Estimated by a model fitted to DFT

| Compound | Space group | System | Functional | Remark | Result |
|---|---|---|---|---|---|
| anatase TiO2 | - | silicon replacing a titanium atom next to yttrium substituting for titanium | ML-predicted HSE06 | - | pair binding energy at total charge 0 0.34 eV |
| wurtzite AlN | - | Mg_Al-Sn_Al complex | surrogate HSE06 | - | stabilization energy of the pair in Mg_Al(0) + Sn_Al(+1) → Mg_Al–Sn_Al(+1) 0.11 eV |
| silicon | - | Pd_Si-Cl_i pair | surrogate HSE06 | - | binding energy for all-neutral constituents 1.47 eV |
| monoclinic HfO2 | - | Mo replacing a Hf atom paired with an extra, interstitial F atom | ML-estimated HSE06 | - | neutral-state association energy 2.33 eV |
| 3C-SiC | - | Cl_Si-K_C pair | estimated HSE06 | - | binding energy (positive if they attract) (Cl_Si(+1) + K_C(+1) → Cl_Si–K_C(+2)) 3.44 eV |
| SnO2 | P42/mnm | Br(O) diffusing via V(O) in charge state +1, rutile | estimated r2SCAN | - | rate-limiting migration barrier 3.04 eV |
| germanium | - | nearest-neighbor pair of copper substituting for germanium and a carbon atom occupying a germanium site | ML-estimated HSE06 | shallow levels aren't counted | transition level above valence band (-1/-3) 0.57 eV |
| bixbyite In2O3 | - | nearest-neighbour configuration of S occupying one O site and the La_In substitutional defect | estimated HSE06 | - | binding energy (positive if they attract) (between neutral defects) -0.12 eV |